Machine-learning estimates, not calculations

With ML-predicted r²SCAN+rVV10, we obtain for HgCdTe₂(100) [zincblende (110)] covered by TbHg(110) (remark: this method failed a lab check: work of separation) an ideal work of separation of 1.56 J m⁻².